Predictions of a model fitted to DFT for possibly hypothetical materials.

ML-r2SCAN+rVV10 run on Au(111) on Y2SiO5(001) (X2 oxyorthosilicate structure) (remark: this method failed a lab check) finished: work of separation (WoS) = 0.77 J m-2
ML-r2SCAN+rVV10 run on hafnium(0001) in contact with C-ended tungsten carbide (0001) (tungsten carbide type) (remark: this method failed a lab check) finished: work of separation (WoS) = 6.59 J m-2
ML-r2SCAN+rVV10 run on niobium(110) in contact with zirconium monosilicide (111) (FeB type) (remark: this method failed a lab check) finished: work of separation (WoS) = 3.75 J m-2
ML-r2SCAN+rVV10 run on platinum(111) in contact with lithium aluminate (100) (γ-LiAlO2 type) (remark: this method failed a lab check) finished: work of separation (WoS) = 0.68 J m-2